Learned estimates of DFT results for real and hypothetical materials

We ran ML-HSE06 on NdBi(BO3)2 (C2) (remark: 4f levels left out) and found that its predicted bandgap is 4.99 eV.
We ran ML-HSE06 on CdZn2(CN2)3 (F222) and found that its predicted bandgap is 3.91 eV.
When cubic Bi3Sn4Np3O4 (P-43m) is calculated with ML-HSE06, the predicted bandgap is 0.00 eV.
When Sr4IrIn (C2/c) is calculated with ML-HSE06, the predicted bandgap is 0.00 eV.
When monoclinic NpCu2K2Se4 (C2/m) is calculated with ML-HSE06, the predicted bandgap is 1.21 eV.
We ran ML-HSE06 on tetragonal Al6YAcSe12 (P4/ncc) and found that its predicted bandgap is 3.15 eV.
When tetragonal IrMgBa2O6 (I-4) is calculated with ML-HSE06, the predicted bandgap is 1.67 eV.
We ran ML-HSE06 on rhombohedral Sc2Pr2SrO7 (R3) (remark: 4f levels left out) and found that its predicted bandgap is 5.64 eV.
When Sb2O5 (P6/mmm) is calculated with ML-GW (G0W0@r2SCAN), the predicted bandgap is 2.64 eV.
When rhombohedral Sc2C3O9 (R32) is calculated with ML-HSE06, the predicted bandgap is 6.32 eV.
We ran ML-GW (G0W0@r2SCAN) on monoclinic Ca3MgH6Pb2O12 (P2_1/c) and found that its predicted bandgap is 3.69 eV.
We ran ML-HSE06 on Sr2YF7 (P-1) and found that its predicted bandgap is 9.24 eV.
We ran ML-HSE06 on BaOsF6 (R-3) and found that its predicted bandgap is 2.23 eV.
When triclinic SnAl3Ga3ZnN8 (P1) is calculated with ML-G0W0 with spin-orbit coupling, the predicted bandgap is 3.69 eV.
When Cr(SO4)2 (C2/m) is calculated with ML-HSE06, the predicted bandgap is 0.72 eV.
When trigonal BeZnSe2 (P3m1) is calculated with ML-HSE06, the predicted bandgap is 3.25 eV.
When triclinic Sn5P6O25 (P-1) is calculated with ML-DD-r2SCANH with spin-orbit coupling, the predicted bandgap is 7.52 eV.
When NH4RbBr2 (I41/amd) is calculated with ML-HSE06, the predicted bandgap is 5.44 eV.
When rhombohedral IrMgF6 (R-3) is calculated with ML-HSE06, the predicted bandgap is 2.14 eV.
When tetragonal Be4KP3 (P4/mmm) is calculated with ML-HSE06, the predicted bandgap is 1.37 eV.
When monoclinic Mg3Y2N4 (P2_1/m) is calculated with ML-HSE06, the predicted bandgap is 2.38 eV.
We ran ML-HSE06 on triclinic CsFrBr2F4 (P-1) and found that its predicted bandgap is 4.23 eV.
When La3MnFeMoO10 (P-1) is calculated with ML-HSE06, the predicted bandgap is 1.46 eV.
We ran ML-HSE06 on monoclinic FeAs2S6 (C2/c) and found that its predicted bandgap is 1.59 eV.